Values estimated by a neural network for materials that may not exist (not calculations):

| Formula | Space group | Theory | Static dielectric constant κ |
|---|---|---|---|
| TiNiSb4W3O20 | C2/c | ML-r2SCAN+U and HSE06 | 29.0 |
| C14H12Br2O2 | P-1 | ML-DFT (r2SCAN) | 4.06 |
| FeZrSbO6 | P312 | ML-r2SCAN+U, with HSE06's ε∞ | 23.0 |
| magnesium indium aluminum sulfide MgInAlS4 | Imma | ML-DFT (r2SCAN) | 11.4 |
| MgB2O4 (magnesium metaborate) | Cmcm | ML-hybrid DFT (HSE06) | 10.5 |
| sodium lead niobium oxide NaPb3NbO6 | R-3c | ML-DFT (r2SCAN) | 42.4 |
| Mg27Te17Se6S4 | F-43m | ML-r2SCAN and r2SCAN+rVV10 | 7.2 |
| lithium tungsten sulfide Li2W2S7 | C2 | ML-r2SCANh | 7.3 |
| MgHgSi2As4 | I-4 | ML-DFT (r2SCAN) | 14.6 |
| barium tin nitride BaSn7N10 | Pc | ML-DFT (r2SCAN) | 18.3 |
| AgZnGaTe3 | Cm | ML-r2SCAN and r2SCAN+rVV10 | 11.8 |
| La24O33(AsO4)2 | P222 | ML-DFT (r2SCAN) | 19.7 |
| ZrI2 (zirconium diiodide) | R-3m | ML-r2SCAN and r2SCAN+rVV10 | 11.0 |
| KLiMoO4 | Cc | ML-DFT (r2SCAN) | 5.56 |
| rubidium zinc telluride Rb2ZnTe2 | Ibam | ML-r2SCAN+rVV10 | 7.8 |
| BeZnIn2Cu2Si2S8 | P-1 | ML-r2SCANh | 13.4 |